Within ML-r2SCAN+rVV10 with HSE06 band edges, RuAl(110) deposited on Al₂O₃(11−20) (corundum structure) is found to have a barrier height ΦBn of 3.40 eV.
Within ML-r2SCAN+rVV10 with HSE06 band edges, Al₃Sc(111) deposited on HfO₂(101) (tetragonal zirconia structure) is found to have a barrier height ΦBn of 1.87 eV.
In(101) deposited on Sr-terminated SrZrO₃(010) (orthorhombic perovskite type) was studied in ML-r2SCAN+rVV10 with HSE06 band edges, where its barrier height ΦBn equals 1.55 eV.
Sb(0001) deposited on Hf-terminated SrHfO₃(101) (orthorhombic perovskite type) was studied in ML-r2SCAN+rVV10 with HSE06 band edges, where its barrier height ΦBn equals 3.44 eV.